orthorhombic SrHfO3(010)/cubic MgSe(100) stack by ML-r²SCAN+rVV10 with HSE06 band edges => valence offset (film less substrate) -2.8 eV